Surrogate-model predictions for materials that may not exist (not first-principles results).

Q: What does ML-r²SCAN give for tetragonal MgAu2Ni (P4/mmm)?
A: The interband imaginary permittivity ε″ at 5 eV is 4.70.